Estimated by a model fitted to DFT

When I-42d CuInSe2(110) on P-3m1 La2O2Se(0001) is calculated with estimated r2SCAN+rVV10, the ideal work of separation (W$_{sep}$) is 0.6 J/m².
We ran estimated r2SCAN+rVV10 on F-43m CdS(110) on Pm-3m Sr3BiN(110) and found that its ideal work of separation (W$_{sep}$) is 1.3 J/m².
We ran estimated r2SCAN+rVV10 on MoN(10-10) (P6$_3$mc) on top of ZrTe$_3$(001) (P2$_1$/m) and found that its ideal work of separation (W$_{sep}$) is 0.8 J/m².
We ran estimated r2SCAN+rVV10 on Cu$_2$ZnSiTe$_4$(001) (I-42m) on top of Cu$_2$CdGeSe$_4$(001) (I-42m) and found that its ideal work of separation (W$_{sep}$) is 0.7 J/m².